Estimated by a model fitted to DFT

β-Ga2O3 (space group C2/m), La on Ga's site next to a vacancy of O | ML-estimated HSE06 (remark: shallow levels aren't counted) | transition level above valence band (+2/0): 3.02 eV
3C-SiC (space group F-43m), complex of Be substituting for Si and Cl at a C site | estimated HSE06 (remark: shallow levels aren't counted) | transition level above valence band (+1/-1): 2.22 eV
wurtzite ZnO (space group P63mc), Cu_i-H_i pair | ML-estimated HSE06 (remark: shallow levels aren't counted) | ε(+2/0) above the valence band maximum: 2.46 eV
crystalline InGaZnO4, with Ga and Zn ordered in rows, Ca on the Ga site paired with an extra, interstitial Fe atom | surrogate HSE06 (remark: shallow levels aren't counted) | +1/0 level relative to the VBM: 2.09 eV
fluorite CaF2, Zr on Ca's site next to a vacancy of Ca | estimated HSE06 (remark: shallow levels aren't counted) | thermodynamic charge transition level (0/-1) from the valence band: 7.47 eV
bixbyite In2O3 (space group Ia-3), nearest-neighbour pair of the Ca_In substitutional defect and Y on the In sublattice | ML-predicted HSE06 (remark: shallow levels aren't counted) | transition level above valence band (+1/0): 0.42 eV
monoclinic HfO2, Si at a site normally held by O in the first coordination shell of a vacancy left by a missing Hf atom | surrogate HSE06 (remark: shallow levels aren't counted) | transition level for 0/-2 relative to the VBM: 3.39 eV
hexagonal La2O3, nearest-neighbor pair of I in place of one O atom and Cu at a La site | estimated HSE06 (remark: shallow levels aren't counted) | transition level above valence band (-1/-3): 4.86 eV